The following values are all machine-learning estimates of the named functional's results, rather than calculations or measurements. Some random noise has been added.

Here the dopant segregation energy (best interface site relative to the semiconductor interior, negative if the interface is preferred) for TiAl3 (D022) on Si(001) with a substitutional Sb atom at the interface (remark: an idealized interface) is given by estimated r2SCAN as -0.40 eV.
This section concerns N substituting for Ge sitting between the VGe2 film and the Ge(110) surface (remark: an idealized interface), whose bulk-to-interface segregation energy in estimated r2SCAN is -2.3 eV.
[estimated r2SCAN] The segregation energy (minimum dopant energy over interface sites minus its energy within the semiconductor) for the C interstitial at the Si(001) face beneath a layer of ScIn3 (relaxed from COD 1539387) (remark: an idealized interface) is -2.44 eV.
Density functional theory with estimated r2SCAN puts the segregation energy per atom (most stable interface position minus a position inside the semiconductor) for interstitial Sc at the Si(001) face beneath a layer of Tl (remark: an idealized interface) at about -1.8 eV.
The estimated r2SCAN functional places the interface segregation energy (referenced to the dopant inside the semiconductor, negative if the best interface site attracts it) for a substitutional In atom at the Si(110) face beneath a layer of La (fcc) (remark: an idealized interface) at -1.8 eV.
Within the estimated r2SCAN approximation, the segregation energy (best interface site versus semiconductor bulk, negative values favour pile-up) for an interface between TaS2 and Si(001) containing a single Ag interstitial (remark: an idealized interface) takes the value -2.8 eV.
Evaluating the energy of segregation (dopant at the optimal interface site minus dopant in the semiconductor) for an interstitial Hf atom at the NbPtSi (relaxed from COD 1522281)/Ge(001) interface (remark: an idealized interface) with estimated r2SCAN gives -3.4 eV.
If estimated r2SCAN is used for substitutional B at the buried interface of YSi-covered Ge(001) (remark: an idealized interface), the resulting bulk-to-interface transfer energy (dopant energy at the best interface site minus that in the semiconductor) is -0.90 eV.
In the case of one Nb atom in an interstitial position at the boundary between SiGe(110) and a film of TaB2 (remark: an idealized interface), the interface segregation energy (lowest-energy interface site minus semiconductor bulk site) from estimated r2SCAN is -2.3 eV.
According to estimated r2SCAN, the bulk-to-interface transfer energy (dopant energy at the best interface site minus that in the semiconductor) for one Zn atom in place of a host Si atom at the plane of contact between La (fcc) and Si(110) (remark: an idealized interface) equals -1.6 eV.
